Machine-learning estimates, not calculations

ML-estimated HSE06 run on SiC (F-43m), vacancy-mediated Zr diffusion, 3C, on Si's site, paired with a vacancy of Si, charge +1 finished: rate-limiting migration barrier = 6.56 eV
ML-predicted r2SCAN run on SnO, Co_i [+1], tetragonal finished: hopping barrier for long-range diffusion = 0.77 eV
estimated r2SCAN run on C (Fd-3m), palladium migration by the interstitial mechanism, diamond-cubic, charge +2 finished: migration enthalpy = 2.71 eV
ML-estimated r2SCAN run on germanium, Se substituting Ge and migrating via a Ge vacancy with charge -1 finished: diffusion barrier = 1.12 eV
ML-r2SCAN run on YOF (R-3m), interstitial Ru diffusion, rhombohedral, charge +1 finished: migration energy = 2.25 eV
ML-HSE06 run on GaAs, As-site Cl with an adjacent As vacancy in charge state +1, zinc-blende finished: long-range migration barrier = 2.69 eV
estimated r2SCAN run on TiC, Sc substituting C and migrating via a C vacancy, rock-salt finished: migration barrier = 4.56 eV
estimated HSE06 run on hexagonal La2O3, diffusing Sn interstitials carrying total charge +2 finished: migration barrier = 1.17 eV
estimated HSE06 run on InP (F-43m), Cr atom at an interstitial site in the +2 charge state, zinc-blende finished: energy barrier for diffusion (excluding formation) = 1 eV
ML-predicted r2SCAN run on In2O3 (Ia-3), interstitial tantalum diffusion, bixbyite, charge +2 finished: hopping barrier for long-range diffusion = 1.72 eV
ML-estimated r2SCAN run on HfZrO4, Cu interstitial with charge 0, ordered ferroelectric finished: migration barrier = 1.21 eV
estimated r2SCAN run on GeO2, Se interstitial carrying total charge -2, rutile finished: energy barrier for diffusion (excluding formation) = 0.76 eV
ML-r2SCAN run on NiSi2 (Fm-3m), Ba_Ni–V_Ni pair, fluorite-type finished: migration barrier = 3.75 eV
ML-r2SCAN run on BeO, W in interstitial configuration [+1], wurtzite finished: migration barrier = 2 eV
ML-r2SCAN run on wurtzite ZnO, F_i with charge +1 finished: migration barrier = 1.23 eV
surrogate hybrid DFT (HSE06) run on GaSb (F-43m), vanadium migration by the interstitial mechanism, zinc-blende, charge +2 finished: migration barrier = 1.24 eV
estimated r2SCAN run on polar orthorhombic HfO2, -1 state of N(O) diffusing via V(O) finished: migration barrier = 2.88 eV
estimated r2SCAN run on Si, Cu substituting Si and migrating via a Si vacancy carrying total charge -1, diamond-cubic finished: activation energy for migration = 1.33 eV
ML-estimated r2SCAN run on Ga2O3, Cr atom at an interstitial site [+2], β-phase finished: diffusion barrier = 0.77 eV
surrogate r2SCAN run on TaN (P-6m2), vacancy-mediated oxygen diffusion, WC-type, on Ta's site, paired with a vacancy of Ta finished: energy barrier for diffusion (excluding formation) = 3.79 eV
ML-estimated r2SCAN run on anatase TiO2, interstitial Co in charge state +2 finished: migration energy = 0.82 eV
estimated r2SCAN run on ZrO2 (P21/c), Al migration by the vacancy mechanism, monoclinic, on Zr's site, paired with a vacancy of Zr, charge -5 finished: migration barrier = 2.22 eV
ML-predicted HSE06 run on Cu2O (Pn-3m), Fe migration by the interstitial mechanism, cuprite, charge +3 finished: kinetic barrier to long-range diffusion = 0.63 eV
estimated HSE06 run on bixbyite Y2O3, Nb_Y with a neighbouring V_Y in the -2 charge state finished: migration enthalpy = 3.11 eV
ML-predicted HSE06 run on GaP (F-43m), As_int^0, zinc-blende finished: migration barrier = 0.61 eV
surrogate HSE06 run on AlAs (F-43m), P substituting As and migrating via a As vacancy carrying total charge +1, zinc-blende finished: diffusion barrier = 2.59 eV
ML-r2SCAN run on AlN (P63mc), Pt(i)(+2), wurtzite finished: energy barrier for diffusion (excluding formation) = 1.69 eV
ML-predicted HSE06 run on WSe2 (P63/mmc), Fe migration by the interstitial mechanism, bulk 2H, charge +2 finished: migration barrier = 0.98 eV
ML-r2SCAN run on Al (Fm-3m), Y hopping via vacancies, fcc, on Al's site, paired with a vacancy of Al finished: migration enthalpy = 1.23 eV
estimated HSE06 run on InGaAs2 (P-4m2), Co migration by the interstitial mechanism, ordered zinc-blende, charge 0 finished: kinetic barrier to long-range diffusion = 0.28 eV
ML-predicted HSE06 run on zircon, ZrSiO4, S_int [-2] finished: diffusion barrier = 0.35 eV
estimated r2SCAN run on SnO2, interstitial W, q = +1, rutile finished: migration energy = 1.37 eV